V4GaCu3O14 (P1)
functional: ML-r2SCAN+U
predicted band gap E_g: 0.2 eV

amorphous Hf43Zr35Al22 oxide
functional: ML-r2SCAN+rVV10
remark: a learned potential made the glass
formation energy: -3.6 eV per atom

La2Pd5Au12 (R-3m), (10-11) surface
functional: an ML model of the study of adsorption in HSE06+D4 (starting from r2SCAN+rVV10's structures)
CO adsorption energy (HSE06+D4): -1.5 eV

VZrNaO5 (11-1) (C2/c)
functional: ML-r²SCAN
surface energy: 0.8 J m-2

Pd9Zr2Mg (P4/mnc)
functional: ML-r²SCAN
predicted band gap E_g: 0.0 eV

AuPd4Zn22USc6 (C2/m)
functional: ML-r²SCAN
ω_p: 2.8 eV

ScAuSi (P63/mmc), (10-12) surface
functional: ML-r²SCAN
workfunction: 4.1 eV

Pd14AgZn (Amm2), (010) surface
functional: an ML model of the study of adsorption in HSE06+D4 (starting from r2SCAN's structures)
energy of adsorption of sulfur from D4-corrected HSE06: -2.0 eV

interface between α-FeSi2 and 4H-SiC(000-1)
functional: ML-r2SCAN with HSE06 band edges
remark: this method failed a lab check
φ_Bn: 1.1 eV

Zr4Ti15Bi3B7N (Imma)
functional: ML-r²SCAN
bulk elastic modulus: 141 GPa

Ag2CdGeS4 (Pna21), Ni on Ge's site
functional: an ML model of the study of a defect (r2SCAN, against HSE06's band edges)
remark: further charges may be stable
defect formation energy at mid-gap under the most favorable growth conditions: 1.4 eV

LuBi2SbO7 (Imma)
functional: ML-r²SCAN
shear modulus: 81 GPa

ZnLuAsO (P4/nmm)
functional: ML-r2SCAN+rVV10 and HSE06
static relative permittivity: 23

Sn8Co7 (111) (P2/m)
functional: ML-r²SCAN
workfunction: 4.3 eV

Ga2S3 (I-42d)
functional: ML-HSE06
high-frequency dielectric constant ε_∞: 5.2

Ba9Br4Cl2O6 (P-6m2), (10-11) surface
functional: ML-r²SCAN
surface energy: 0.4 J m-2